# Predictions of a model fitted to DFT for possibly hypothetical materials (not first-principles results)

Bi2(Cd2S4)(HPS4)2·2H2O in P-1 (at a temperature of 300 K) was studied in ML-r2SCAN+U+rVV10, where its isotopically pure lattice thermal conductivity equals 0.97 W m-1 K-1.
Within ML-DFT-r2SCAN, Ga2TaO5 in Pna2_1 is found to have a formation energy per atom of -2.43 eV per atom.
amorphous Si–Y–O–N (30 at.% Si, 12.3 at.% Y, 16.2 at.% O and 41.5 at.% N) was studied in ML-DFT-r2SCAN (remark: a learned potential made the glass), where its static dielectric constant ε0 equals 12.0.
LaSi deposited on AlN(0001) was studied in ML-DFT-r2SCAN, where its areal energy density of the interface equals 1.67 J m-2.
Within ML-r2SCAN+rVV10, bilayer TaO3 (remark: this method failed a lab check) is found to have a work of separation W_sep of 0.426 J m-2.
Within ML-r2SCAN with HSE06 band edges, Cr vacancy in Cu2MgCr4S8 in R-3m (in the growth that favours it most) (remark: further charges may be stable) is found to have a formation energy (EF = Eg/2) of 1.66 eV.
An isolated Sn solute atom in P in Cmce was studied in ML-r2SCAN+rVV10, where its ΔH_sol (elemental solute reference) equals 0.92 eV.
C8H7N3O in P21/c was studied in ML-r2SCAN+rVV10, where its B0 equals 14.3 GPa.
amorphous Ge39Si16Te45 was studied in ML-r2SCAN+rVV10 (remark: a learned potential made the glass), where its per-atom formation energy equals 0.09 eV per atom.
Interstitial Pt (Pt_i) in PtF4 in Fdd2 was studied in ML-DFT-HSE06 (remark: further charges may be stable), where its E(0/+1) - E_VBM equals 2.00 eV.
TiN(100)/SnS monolayer was studied in ML-r2SCAN+rVV10 with HSE06 band edges (remark: this method failed a lab check), where its Schottky barrier to the conduction band equals 0.27 eV.
Within ML-DFT-r2SCAN, the (102) surface of FeZn3 in Pmmn is found to have a surface energy σ of 1.26 J m-2.